Learned estimates of DFT results for materials that may not exist (not calculations)

Formula; Symmetry; Case; Method; Remark; (0/−) charge transition level below the CBM [eV]
cubic indium aluminum arsenide In₇AlAs₈; F4̄3m; Ti atom occupying an Al lattice site; ML-DD-RSH-CAM; further charges may be stable; 0.0
monoclinic indium yttrium oxide InY₃O₆; C2; Mg atom occupying an Y lattice site; ML-r2SCAN with HSE06 band edges; further charges may be stable; 3.6
tetragonal Cu₂ZnSiS₄; I4̄2m; N atom occupying a S lattice site; ML-r2SCAN with HSE06 band edges; further charges may be stable; 1.8
monoclinic Ca₃ZrSi₂O₉; P2₁/c; Nb atom occupying a Zr lattice site; ML-r2SCAN with HSE06 band edges; further charges may be stable; 1.3
CdSbS2Cl; Pnma; Li on Cd's site; ML-r2SCAN with HSE06 band edges; further charges may be stable; 2.3
monoclinic lanthanum indium selenide LaIn₃Se₆; P2₁/m; N atom occupying a Se lattice site; ML-HSE06; further charges may be stable; 0.9
tetragonal silver bismuth gallium telluride Ag₂BiGaTe₄; I4̄; Ga vacancy defect; ML-r2SCAN+rVV10 with HSE06 band edges; further charges may be stable; 0.9
CdMgTe2; P-4m2; Te on Cd's site; ML-r2SCAN+rVV10 with HSE06 band edges; further charges may be stable; 0.7
monoclinic RhSbP; P2₁/c; C atom occupying a P lattice site; ML-r2SCAN with HSE06 band edges; further charges may be stable; 0.7
rhombohedral indium gallium arsenide InGaAs₂; R3m; As vacancy defect; ML-DD-RSH-CAM; further charges may be stable; 0.0
trigonal magnesium aluminum silver phosphide MgAlAgP₂; P3; Mg vacancy defect; ML-r2SCAN with HSE06 band edges; further charges may be stable; 1.4
monoclinic Ag₃NSO₃; C2; N on the O site; ML-r2SCAN with HSE06 band edges; further charges may be stable; 1.4